Surrogate-model predictions

Within ML-predicted r²SCAN+rVV10, Pm-3m PrCd(110) on Fm-3m Au(100) is found to have a work of separation per unit area of 2.8 J m-2.
Within ML-predicted r²SCAN+rVV10, Pmmn Cu3Al(100) on F-43m BeTe(110) (remark: this method failed a lab check: work of separation) is found to have a work of separation per unit area of 0.9 J m-2.